None of the values below was calculated or measured; each is a machine-learned estimate of what the named method would yield. Some random noise has been added.

We consider interstitial aluminum held at a vacancy whose nearest neighbours include two Sn in Si (silicon), for which the surrogate HSE06 hybrid DFT incremental binding energy (separate cluster and interstitial minus the combined complex, all neutral) is about 4.20 eV.
Surrogate HSE06 hybrid DFT predicts the neutral-interstitial binding energy for one tantalum atom in an interstitial position attached to a dopant-vacancy complex of composition InV in Si to be 2.2 eV.
Within the surrogate HSE06 hybrid DFT approximation, the binding energy of the complex (positive means attraction) for neutral defects for the Co-N pair (Co_Si–N_i) in zincblende Si0.5Ge0.5 (chemically ordered alloy) takes the value 1.7 eV.
The surrogate r2SCAN meta-GGA dopant segregation energy for bismuth on a host lattice site in the interfacial region of MoIr3 (relaxed from COD 1523680)/SiGe (100) (remark: an idealized interface) is about -1.81 eV.
Surrogate r2SCAN meta-GGA puts the work of separation after relaxation for Rh (001) on La2O3 (0001) (A-type sesquioxide structure) with an amount of hydrogen equivalent to 0.60 ML where the two meet (remark: not checked against measurements) at about 0.51 J/m^2.
Q: What is the surrogate HSE06 hybrid DFT binding energy of the complex (isolated defects minus complex) for neutral pair from neutral constituents for the (Scᵢ–Li_Si) defect complex in zinc-blende Si₀.₅Ge₀.₅ (ordered alloy phase)? A: 2.8 eV.
If you need the dopant segregation energy for interstitial palladium sitting between the Ti2Cu3 film and the Si (100) surface (remark: an idealized interface), surrogate r2SCAN meta-GGA gives -1.8 eV.
If you need the E<sub>b</sub> for neutral pair from neutral constituents (positive if bound) for a pair made of a sodium atom occupying a silicon lattice site and an aluminum atom occupying a silicon lattice site (Na<sub>Si</sub>–Al<sub>Si</sub>) in zinc-blende Si<sub>0.5</sub>Ge<sub>0.5</sub> (an ordered alloy), surrogate HSE06 hybrid DFT gives about 0.78 eV.
